Machine-learning estimates, not calculations

{"formula": "Fm-3m Pd(100) on P63/mmc GaS(0001)", "xc": "estimated r2SCAN+rVV10", "remark": "this method failed a lab check: work of separation", "interface separation energy [J/m^2]": 1.17}
{"formula": "Sm₂O₂Te(103) (I4/mmm)/LiAlSi(110) (F4̄3m)", "xc": "estimated r2SCAN+rVV10", "interface separation energy [J/m^2]": 1.05}
{"formula": "ZrSe₂(0001) (P3̄m1)/Cs₂PbCl₆(111) (Fm3̄m)", "xc": "estimated r2SCAN+rVV10", "interface separation energy [J/m^2]": 0.22}
{"formula": "P4/mmm MnAl(001) on Fd-3m Fe3O4(100)", "xc": "estimated r2SCAN+rVV10", "interface separation energy [J/m^2]": 3.03}
{"formula": "Pnma PtSi(100) on Fm-3m TbAs(100)", "xc": "estimated r2SCAN+rVV10", "interface separation energy [J/m^2]": 1.68}
{"formula": "TaSe₃(001) (P2₁/m)/Y₂Ti₂O₇(110) (Fd3̄m)", "xc": "estimated r2SCAN+rVV10", "remark": "this method failed a lab check: work of separation", "interface separation energy [J/m^2]": 0.37}
{"formula": "Mo(110) (Im3̄m)/Cu₃Au(100) (Pm3̄m)", "xc": "estimated r2SCAN+rVV10", "interface separation energy [J/m^2]": 4.54}
{"formula": "Ti₅Se₄(100) (I4/m)/Cu(111) (Fm3̄m)", "xc": "estimated r2SCAN+rVV10", "interface separation energy [J/m^2]": 1.16}